README: all listed values are machine-learned estimates of what the stated method would give and should not be cited as calculations or measurements. Some random noise has been added.

The film-substrate work of separation (including relaxation, with the impurity remaining on the surface where it is more stable) for an interface holding a sheet density of 5.4e14 carbon atoms per cm² between Ni(001) and Ta-ended ε-TaN-structured TaN(0001) (remark: this method has passed no lab check, and failed one on pairs that react), according to ML-r2SCAN+rVV10, is 5.2 J m-2.
What does ML-HSE06 hybrid DFT give for the defect-pair binding energy of a complex of a single hydrogen adatom and substitutional tellurium on the Se site at nearest-neighbour separation in monolayer MoSe2 (remark: all defects neutral)? 0.4 eV.
For nitrogen on the Si sublattice at the interface of V on Si(110) (remark: an idealized interface), we find the ML-r2SCAN meta-GGA interface segregation energy (lowest-energy interface site minus semiconductor bulk site) to be -3.11 eV.
In ML-HSE06 hybrid DFT, the total neutral-cluster binding energy associated with a vacant site bordered by two Bi and one N in substitutional positions in diamond-cubic Ge (Fd-3m, No. 227) is about 5.21 eV.
